non-crystalline (Al₂O₃)₀.₃₉₉(WO₃)₀.₆₀₁
functional: ML-r²SCAN+rVV10
remark: a learned potential made the glass
density: 4.73 g/cc

CoSi/3C-SiC (100) interface
functional: ML-r2SCAN meta-GGA
interface energy: 2.17 J m-2